Estimated by a model fitted to DFT

According to estimated r2SCAN+rVV10, TaNi3 (010) on an AuSn (10-11) substrate has a separation work of 3.61 J/m^2.